Machine-learning estimates, not calculations

ML-HSE06 predicts that the first-neighbour pair formed by a vacancy left by a missing La atom and C occupying one La site in hexagonal La2O3 (P-3m1) has a Fermi-level-dependent binding energy at mid-gap of 0.92 eV.
ML-predicted HSE06 gives a Zn atom occupying an In site beside a S_O substitution in bixbyite In2O3 (Ia-3) a charge-neutral pair binding energy of 1.49 eV.
estimated HSE06 predicts that a nearest-neighbor pair of an Al vacancy and Ag at a La site in rhombohedral LaAlO3 (R-3c) has a fixed-charge binding energy for Ag_La(0) + v_Al(+1) → Ag_La–v_Al(+1) of 1.14 eV.
ML-estimated r2SCAN gives Fe_Ge–V_Ge pair in the -2 charge state in Ge (diamond-cubic) a migration barrier of 1.16 eV.
surrogate HSE06 predicts that the Ta_Ge-Mn_i complex in rutile GeO2 has a complex binding energy with E_F at the valence band's top of -1.3 eV.
ML-estimated HSE06 gives a nearest-neighbor pair of a Fe interstitial and Si replacing an Y atom in cubic Y2O3 (Ia-3) a charge-conserving binding energy for Si_Y(+1) + Fe_i(+2) → Si_Y–Fe_i(+3) of 0.68 eV.
estimated HSE06 predicts that Au at a site normally held by Si with a single Mn interstitial as its nearest neighbour in 3C-SiC has a pair binding energy at total charge -1 of 2.6 eV.
ML-HSE06 gives a Fe interstitial beside a Bi_Si substitution in silicon a complex binding energy, Bi_Si(+1) + Fe_i(+1) → Bi_Si–Fe_i(+2) of -0.37 eV.
ML-predicted HSE06 hybrid DFT gives a pair made of substitutional Hf on the Zr site and a vanadium interstitial defect in monoclinic ZrO₂ (remark: shallow levels aren't counted) a transition level above valence band (+3/+2) of 2.31 eV.
ML-HSE06 gives a F_O substitution next to substitutional Re on the Hf sublattice in HfO2 (Pca21) a binding energy of the neutral pair of 1.27 eV.
surrogate HSE06 predicts that the nearest-neighbour configuration of the Ba-on-Mo substitution and one Ag atom in place of a host Mo atom in bulk 2H-MoS2 (remark: shallow levels aren't counted) has a thermodynamic 0/-1 level above the valence band of 0.4 eV.
surrogate HSE06 predicts that Be on B's site next to Zn on B's site in cubic BN has a binding energy (positive if they attract) (Fermi level at the conduction band's bottom) of -1.02 eV.
ML-predicted HSE06 predicts that a nearest-neighbor pair of a Be atom at an interstitial site and Si on the O site in rutile TiO2 (remark: shallow levels aren't counted) has a position of the +8/+6 level above the VBM of 1.84 eV.
surrogate HSE06 gives F on P's site next to O on P's site in zinc-blende GaP (F-43m) a binding energy evaluated at the valence band's top of -0.19 eV.
ML-HSE06 predicts that Te on N's site next to Y on Ga's site in wurtzite GaN (P63mc) has a fixed-charge binding energy for Te_N(+1) + Y_Ga(0) → Te_N–Y_Ga(+1) of -0.02 eV.
estimated HSE06 gives arsenic at an oxygen site next to fluorine on the oxygen site in Hf0.5Zr0.5O2 in hafnia's polar orthorhombic form, with Hf and Zr in alternate (001) planes a binding energy of the pair in charge state +6 of -0.46 eV.
estimated HSE06 gives Be on the Ce sublattice in the first coordination shell of Ga at a site normally held by Ce in cubic CeO2 (remark: shallow levels aren't counted) a distance of the +3/+2 level below the conduction band of 3.01 eV.
estimated HSE06 predicts that the Sb_Ga-V_In pair in InGaZnO4 (P2/m) (an ordered alloy) has a fixed-charge binding energy for Sb_Ga(+2) + v_In(-3) → Sb_Ga–v_In(-1) of 1.94 eV.
estimated HSE06 predicts that substitutional P on the Si site in the first coordination shell of Zr on the Si sublattice in Si2N2O (Cmc21) has a binding energy (positive if they attract) (P_Si(-1) + Zr_Si(0) → P_Si–Zr_Si(-1)) of 1.06 eV.
ML-estimated HSE06 gives Sr on the Cu sublattice next to an extra O atom between lattice sites in Cu2O (Pn-3m) a Fermi-level-dependent binding energy at mid-gap of 0.96 eV.
ML-predicted HSE06 gives substitutional Sr on the Ga sublattice paired with interstitial F in zinc-blende GaAs (F-43m) a binding energy (positive if they attract) (between neutral defects) of 1.08 eV.
ML-predicted HSE06 gives the 1NN complex of W at a site normally held by Be with H at an interstitial site in wurtzite BeO (P63mc) a neutral binding energy of 3.87 eV.
surrogate r2SCAN predicts that O migration by the interstitial mechanism in GaSb (F-43m) (zinc-blende, charge -2) has a migration barrier of 1.6 eV.
estimated HSE06 predicts that substitutional I on the O site as a nearest neighbour of N substituting for O in B1 MgO has a complex binding energy, I_O(+1) + N_O(-1) → I_O–N_O(0) of 0.6 eV.